Estimates for ideal, clean interfaces

We ran ML-predicted r2SCAN+rVV10 on R-3m Bi2Te2Se(0001) on P63/mmc BaNiO3(10-10) and found that its ideal work of separation is 0.3 J/m².

We ran ML-predicted r2SCAN+rVV10 on cubic ZrIr3 (100)/orthorhombic Ir3Si4 (100) and found that its ideal work of separation is 5.56 J/m².

We ran ML-predicted r2SCAN+rVV10 on tetragonal AgInSe2 (101)/cubic NaF (100) and found that its ideal work of separation is 0.22 J/m².

When cubic LaPb3 (111)/body-centered tetragonal In (101) is calculated with ML-predicted r2SCAN+rVV10, the ideal work of separation is 1.09 J/m².

We ran ML-predicted r2SCAN+rVV10 on C15 YNi2 (111)/cubic SrO (100) (remark: this method failed a lab check: work of separation) and found that its ideal work of separation is 1.25 J/m².

We ran ML-predicted r2SCAN+rVV10 on antifluorite K2Te (110)/trigonal MgO2H2 (0001) and found that its ideal work of separation is 0.27 J/m².

When cubic LaZn (110)/MoSi2-type TaNi2 (112) is calculated with ML-predicted r2SCAN+rVV10, the ideal work of separation is 3.36 J/m².

When cubic Nb3Pt (111)/bcc Ra (110) is calculated with ML-predicted r2SCAN+rVV10, the ideal work of separation is 1.7 J/m².

We ran ML-predicted r2SCAN+rVV10 on wurtz-stannite Cu2MgSiS4 (010)/stannite Ag2ZnSnS4 (110) and found that its ideal work of separation is 0.51 J/m².

We ran ML-predicted r2SCAN+rVV10 on Immm RbO(001) on R-3c NdAlO3(10-14) and found that its ideal work of separation is 0.28 J/m².

We ran ML-predicted r2SCAN+rVV10 on P21/m TaSe3(10-1) on Immm V3B4(110) and found that its ideal work of separation is 0.98 J/m².

We ran ML-predicted r2SCAN+rVV10 on Pm-3n Cr3Si(100) on P42/mnm CrO2(101) and found that its ideal work of separation is 3.06 J/m².

When Al (001) deposited on SrHfO3 (001) (orthorhombic perovskite type) is calculated with ML-predicted r2SCAN+rVV10 (remark: this method failed a lab check: a work of adhesion's change between two substrates), the ideal work of separation is 1.35 J/m².

We ran ML-predicted r2SCAN+rVV10 on MAX-phase V2GaC (0001)/Ruddlesden-Popper Ba2ZrS4 (001) (remark: this method failed a lab check: work of separation) and found that its ideal work of separation is 1.96 J/m².

We ran ML-predicted r2SCAN+rVV10 on cubic Sc3InN (111)/hexagonal TaSi2 (0001) and found that its ideal work of separation is 3.36 J/m².

We ran ML-predicted r2SCAN+rVV10 on Fm-3m Ir2P(100) on Pm-3m ZrRh3(100) and found that its ideal work of separation is 6.47 J/m².

When Cmc21 Si2N2O(110) on Fm-3m Ar(110) is calculated with ML-predicted r2SCAN+rVV10, the ideal work of separation is 0.13 J/m².

We ran ML-predicted r2SCAN+rVV10 on cubic GaN (110)/rhombohedral RbSmSe2 (0001) and found that its ideal work of separation is 0.41 J/m².

We ran ML-predicted r2SCAN+rVV10 on monoclinic HfZrO4 (102) [ferroelectric hafnia (210)]/monoclinic ScTaO4 (110) and found that its ideal work of separation is 1.3 J/m².

We ran ML-predicted r2SCAN+rVV10 on tetragonal Ta2Ni (101)/hexagonal Ti2AlC (0001) and found that its ideal work of separation is 4.4 J/m².

We ran ML-predicted r2SCAN+rVV10 on cubic V3Sb (110)/TaN (11-20) [P-6m2] and found that its ideal work of separation is 5.13 J/m².

We ran ML-predicted r2SCAN+rVV10 on Au (001) deposited on B-terminated ZrB2 (0001) (aluminium diboride type) (remark: this method has passed no lab check, and failed one on pairs that react) and found that its ideal work of separation is 3.06 J/m².

When orthorhombic PtO2 (100)/cubic K2PdCl6 (111) is calculated with ML-predicted r2SCAN+rVV10, the ideal work of separation is 0.59 J/m².

We ran ML-predicted r2SCAN+rVV10 on Pm-3m NbO(110) on Fm-3m TaN(100) and found that its ideal work of separation is 1.93 J/m².